Predictions of a model fitted to DFT for known or invented materials (not first-principles results)

La$_{6}$Ag$_{3}$O$_{10}$I (space group Pnma) by ML-r²SCAN shifted to the HSE06 gap -> Abbe number 23.5